Calculated results with some random noise added

{"formula": "monoclinic HfO2", "case": "F_{O}-Nb_{Hf} complex", "xc": "approximate HSE06", "remark": "some electrons of F_O–Nb_Hf(-3) may be the host's own", "Eb (positive = bound) for Fermi level at the conduction band minimum [eV]": 0.08}